Output of a DFT surrogate (not simulated directly)

Task: estimate the ML-r2SCAN+SOC result for Ba4PaIr3O12 (R-3m).
Answer: valence spin splitting 0.0 meV

Task: estimate the ML-r2SCAN+SOC result for ZnSnAs3PbF13 (P4/nmm).
Answer: valence spin splitting 0.0 meV

Task: estimate the ML-r2SCAN+SOC result for InN9Sr7Zr3 (Amm2).
Answer: valence spin splitting 0.2 meV

Q: What does ML-r2SCAN+SOC give for C3H8N4O2Te (P21/c)?
A: The valence spin splitting is 0.0 meV.